Approximate values: calculated results with some random noise added.

The valence offset (film less substrate) for P63/mmc InSe(0001) on I4/mmm Ca4Bi2O(001), according to approximate r2SCAN+rVV10 with HSE06 band edges, is -1.84 eV.
For the metastable transition level below conduction band (-1/-2) for a substitutional La impurity at the Hf site complexed with a substitutional La impurity at the Hf site in baddeleyite-type hafnium oxide, the approximate HSE value is 5.17 eV.
According to approximate HSE, the partition energy (inside Si0.75Ge0.25 less inside Si) for Li_i at the Si0.75Ge0.25/Si(001) heterointerface (incorporated dose: 1.69x10^14 at/cm2) (remark: the alloy is an ordered stand-in) equals 0.0 eV.
This section concerns Al migration by the interstitial mechanism in GeO2 (P42/mnm, rutile, charge +3), whose upper bound on the migration barrier (in all three dimensions) in approximate r²SCAN is about 1.8 eV.
Within the approximate HSE approximation, the binding energy (positive if they attract) (Fermi level at mid-gap) for a substitutional Li impurity at the Zn site complexed with a substitutional Li impurity at the Zn site in zinc oxide (remark: Li_Zn probably holds its hole too weakly here) takes the value about -0.6 eV.
When a substitutional Ti impurity at the Al site complexed with a substitutional Si impurity at the Al site in aluminum nitride is treated with approximate HSE, the binding energy (positive if they attract) (between neutral defects) is 1.47 eV.
Going by approximate r²SCAN, the top of the highest hop in which the guest moves for Sc migration by the vacancy mechanism in AlN (P63mc, wurtzite, on Al's site, paired with a vacancy of Al, charge -3) should be 1.1 eV.
Here the transition level above valence band (+1/0) for Ge on Si's site next to Se on Si's site in diamond cubic Si (Fd-3m) is given by approximate HSE as 1.2 eV.
The approximate r²SCAN segregation energy (from the interior of Si0.75Ge0.25) for Ga replacing Ge or Si at the interface between Si0.75Ge0.25 and the Si(110) substrate (incorporated dose: 0.6x10^14 at/cm2) (remark: the alloy is an ordered stand-in) is 0.00 eV.
For the partition energy (inside Si less inside Si0.75Ge0.25) for Se substituting for Ge or Si at the Si/Si0.75Ge0.25(001) interface (incorporated dose: 1.66x10^14 at/cm2) (remark: the alloy is an ordered stand-in), the approximate r²SCAN value is about 0.01 eV.
For the binding energy (positive if they attract) (Fermi level at mid-gap) of Ga on Al's site next to N on O's site in theta-Al2O3 (C2/m), approximate HSE yields about 0.28 eV.
